- inverse perovskite Sr3GeO (Pnma), O vacancy: an ML model of the study of a defect (r2SCAN, against HSE06's band edges) (remark: further charges may be stable) defect's formation energy in mid-gap, under the growth that favours it 0.79 eV
- Co2IrPd (P4/mmm): ML-r2SCAN, quasi-harmonic to first order mean linear thermal expansion at 300 K by r2SCAN 10.8 10⁻⁶/K
- Al (110)/ML WSSe (Se side down): ML-r2SCAN+rVV10 unrelaxed work of separation 0.48 J/m²
- W2CoScO6 (P21/c): ML-HSE06 hybrid DFT predicted band gap 1.92 eV
- Au5Sn contact to c-BN (110): ML-r2SCAN meta-GGA interface energy 3.38 J/m²
- Sr2Bi2O2S3 (C2/m), 300 K: ML-r2SCAN+rVV10 isotopically pure lattice thermal conductivity 1.91 W/(m K)
- Hf2BC2 (110) surface (I4/mmm): ML-r2SCAN+rVV10 work function 3.58 eV
- BiInTeS2 (P2_1/m): ML-r2SCAN+rVV10 predicted band gap 1.28 eV
- BaGa(BO3)F2 (P6_3/m), Pd atom occupying a B lattice site, at the defect's most favorable μ limit: ML-r2SCAN with HSE06 band edges (remark: further charges may be stable) formation energy with Fermi level in mid gap 2.91 eV
- In2IrO6 (P321): ML-DD-r2SCANH with spin-orbit coupling predicted band gap 1.55 eV
- NaScTi2O6 (C2/c), (011) surface: ML-r2SCAN meta-GGA ionization potential 6.80 eV
- BMg3In4 (P4/mmm): ML-r2SCAN meta-GGA bulk modulus 54 GPa
- Hf4AsSe4 (001) surface (C2/m): ML-r2SCAN+rVV10 work function 4.28 eV
- fcc germanium, gallium dissolved at low concentration: ML-r2SCAN meta-GGA heat of solution from its element 0.27 eV
- Y2Au contact to H-terminated diamond (110): ML-r2SCAN meta-GGA interface energy 0.17 J/m²
- ThH2-type Pt2Si (100) with a Tl (0001) overlayer: ML-r2SCAN+rVV10 (remark: this method failed a lab check) work of separation 1.78 J/m²
- Ir2TiIn (I4/mmm): ML-r2SCAN meta-GGA plasma frequency 4.72 eV
- α-Tl (0001)/tetragonal Co2B (101): ML-r2SCAN+rVV10 (remark: this method failed a lab check) work of separation 2.04 J/m²
- K3NbS4 (Pnma), K self-interstitial: ML-r2SCAN+rVV10 with HSE06 band edges (remark: further charges may be stable) transition level above valence band (+1/0) 2.74 eV
- Y2O3 (Ia-3), O migration by the vacancy mechanism, charge: -2, path: the easiest: ML-r2SCAN on a learned potential's paths migration barrier 1.00 eV
- amorphous Mg57Al21Ta14Si8 oxide: ML-r2SCAN meta-GGA (remark: a learned potential made the glass) formation energy -2.96 eV/atom
- Mg3Co5 (P2/m): ML-r2SCAN meta-GGA predicted band gap 0.00 eV
- C49-TiSi2 on GaSb(001): ML-r2SCAN meta-GGA interface energy 1.06 J/m²
- Si0.66Al0.22B0.12O1.31N0.35 glass: ML-r2SCAN meta-GGA (remark: a learned potential made the glass) static dielectric constant 5.29
- Fe6BeGa (210) surface (Fm-3m): ML-r2SCAN meta-GGA surface energy 2.26 J/m²
- amorphous Se81Mg19 oxide: ML-r2SCAN meta-GGA (remark: a learned potential made the glass) formation energy -1.68 eV/atom
- SrHfO3/LaScO3 interface, pseudomorphic on KTaO3(001): an ML model of a dielectric-dependent hybrid with spin–orbit coupling (remark: this method failed a lab check) hole barrier from the first layer into the second -0.56 eV
- Si0.375Ge0.625/GaAs0.375P0.625 on In0.325Ga0.675As(110): ML-HSE06 with spin–orbit coupling (remark: this method failed a lab check) hole barrier from the first layer into the second 0.48 eV
- MgMn(CO3)2 (P-1): ML-r2SCAN+U (remark: without LO-TO splitting) highest zone-center phonon frequency 1469 cm⁻¹
- β-tungsten, manganese dissolved at low concentration: ML-r2SCAN meta-GGA heat of solution from its element 0.48 eV
- Ag contact to ZnTe (110): ML-r2SCAN meta-GGA interface energy 0.71 J/m²
- MgNiSe2 (P-4m2): an ML model of an optimally tuned hybrid with spin-orbit coupling predicted band gap 2.08 eV